Dy3FeGaS7 (P63), Ni on Ga's site by ML-HSE06 hybrid DFT (remark: further charges may be stable; 4f levels left out) → (+1/0) thermodynamic transition level above the valence band edge 0.0 eV
Na₂HgSiTe₄ (I-42m), vacant Te site by ML-HSE06 hybrid DFT (remark: further charges may be stable) → (+1/0) thermodynamic transition level above the valence band edge 0.5 eV